# Neural-network predictions for materials that may not exist (not first-principles results)

[ML-r2SCAN+rVV10] TaC(100)/single-layer PtTe2 contact: unrelaxed separation energy per unit area = 1.0 J/m²
[ML-HSE06 hybrid DFT] GeSi15 [P1, #1]: predicted electronic band gap = 1.1 eV
[ML-r2SCAN meta-GGA] AgO8Se2Tm [C2/m, #12]: G-modulus = 21 GPa
[ML-HSE06 hybrid DFT] benitoite-type BaO9Si3Ti: predicted electronic band gap = 5.0 eV
[ML-r2SCAN meta-GGA] Al3B2Nd [P6/mmm, #191]: plasma energy = 5.0 eV
[an ML model of a dielectric-dependent hybrid+SOC] β-Al1.25In0.5Ga0.25O3/β-Al0.5In0.25Ga1.25O3 interface (substrate: β-Ga2O3(001)) (remark: this method failed a lab check): VBM of β-Al1.25In0.5Ga0.25O3 relative to β-Al0.5In0.25Ga1.25O3 = -0.2 eV
[ML-r2SCAN meta-GGA] YPd3/Cd2SeTe(001) interface: specific interfacial energy = 0.1 J/m²
[ML-HSE06+SOC] GaSb/AlP0.6875Sb0.3125 on GaAs(110) (remark: this method failed a lab check): VBM of GaSb relative to AlP0.6875Sb0.3125 = 1.3 eV
[ML-r2SCAN+rVV10] P63/mmc Nb2AlC(0001) on R-3m RbHoSe2(10-14) (remark: this method failed a lab check): work of separation W_sep = 1.4 J/m²
[ML-HSE06 hybrid DFT] Al2Mg4Te7 (101) surface [P21, #4], from the bulk band edges: IP = 6.2 eV
[ML-DFT (PBEsol)] Cr4Fe [C2/m, #12]: intrinsic resistivity at 300 K = 47 micro-ohm cm
[ML-r2SCAN with HSE06 band edges] LaPd5/Ge(001) interface (remark: this method failed a lab check): n-type barrier height = 0.6 eV